Estimated by a model fitted to DFT

FePt(101) [P4/mmm]/Nb₂AlC(101̄0) [P6₃/mmc] by ML-r²SCAN+rVV10 => W_sep 2.5 J/m^2
KTaO₃(100) [Pm3̄m]/AgGaS₂(101) [I4̄2d] by ML-r²SCAN+rVV10 => W_sep 0.9 J/m^2